Crystal	Symmetry	Theory	Opaque-surface solar absorptance α$_{sol}$ [%]
HoPa$_{2}$Ga$_{20}$	Pmm2	ML-r2SCAN	25.2
SrEu$_{2}$YNiAu$_{4}$	Cmcm	ML-r2SCAN	40.9